LaCr2Au10 in P4/nmm, No. 129
functional: ML-DFT-r2SCAN
remark: probably metallic, and in good metals electrons carry most of the heat
amorphous limit of the lattice thermal conductivity: 0.460 W/m·K

Mn5CrO6 in P42/mmc, No. 131
functional: ML-r2SCAN+U
amorphous limit of the lattice thermal conductivity: 1.25 W/m·K